Predictions of a model fitted to DFT:

* a-HfO$_2$/largely disordered RuMg interface, interfacial oxygen 7 nm⁻²: ML-r2SCAN (remark: a learned potential made the glass) unrelaxed W$_{ad}$ 4.15 J m⁻²